Machine-learning estimates, not calculations

Crystal, Theory, Work of separation (WoS) [J/m2]
film of tetragonal praseodymium oxychloride (001) on hexagonal KSnAs (10-10), estimated r2SCAN+rVV10, 0.35